Neither calculated nor measured, every value below is a machine-learned model's estimate of what the named method would find. Some random noise has been added.

Note that the estimated HSE06 binding energy for bulk hexagonal BN containing one S atom in place of a host N atom and one vanadium atom in an interstitial position as nearest neighbours (remark: all defects neutral) is 1.32 eV.
Within estimated r2SCAN, the energy of segregation (dopant at the optimal interface site minus dopant in the semiconductor) for Se at a site normally held by Si located at the SiGe(110)/Co boundary (remark: an idealized interface) comes to -2.6 eV.
Evaluating the association energy (energy released on pairing, with all species neutral) for the nearest-neighbour configuration of a single Cu atom replacing Si and a vacancy left by a missing O atom in orthorhombic Si2N2O with estimated HSE06 gives about 3.8 eV.
For the defect in germanium made by adding Cu at an interstitial site to a single SV defect, the estimated HSE06 interstitial detachment energy (cost of moving the added interstitial far from the cluster, all species neutral) is 3.2 eV.
Note on WC-ended W2C(110) (ζ-Fe2N structure) covered first with 1/2 ML of O and then with Ca(001) (remark: not checked against measurements): work of adhesion (energy per area to part the interface into relaxed surfaces, leaving the impurity where the energy is lower) with estimated r2SCAN is about 1.9 J/m².
Entry for a complex of a single Sc atom replacing W and an adsorbed N atom at nearest-neighbour separation in monolayer WS2 (remark: all defects neutral): estimated HSE06 pair binding energy = about 0.70 eV.
If estimated HSE06 is used for an added Cu atom on top of the layer trapped at the Se vacancy in monolayer MoSe2, the resulting association energy (energy released on pairing, with all species neutral) is 2.5 eV.
Next is Ta at an interstitial site immediately neighbouring N at a site normally held by P in InP (F-43m), where estimated HSE06 puts the pair binding energy (energy of the isolated neutral defects minus that of the neutral pair) at 0.8 eV.
The short answer is that the estimated r2SCAN dopant segregation energy (positive if the dopant prefers the semiconductor interior to every interface site) for an interface between YIn3 and Si(001) containing the C_Si substitutional defect (remark: an idealized interface) is about -0.4 eV.
For reference, the estimated r2SCAN relaxed work of separation for a layer of Rh(111) on a substrate of CoSi(001) (FeSi structure) with 1/2 ML of O sandwiched between them (remark: not checked against measurements) is 1.4 J/m2.
At the estimated r2SCAN level, the interfacial segregation energy for the Sc interstitial at the boundary between Si3Ge(001) and a film of amorphous Al2O3 (remark: an idealized interface; a learned potential made the glass) is about -4.4 eV.
Note on the Pt3Si/Ge(001) heterointerface hosting Ta at an interstitial site (remark: an idealized interface): segregation energy (dopant energy at the best interface site minus that inside the semiconductor) with estimated r2SCAN is -3.3 eV.
According to estimated HSE06, the binding energy (cost of moving the two defects far apart, all species neutral) for GaN (P63mc) containing one O atom in an interstitial position and one P atom in place of a host Ga atom as nearest neighbours equals 2.9 eV.
For reference, the estimated HSE06 neutral binding energy (referenced to the two isolated neutral defects, positive if pairing is favoured) for the Li_Te substitutional defect next to an adsorbed Zn atom in monolayer MoTe2 is 1.7 eV.
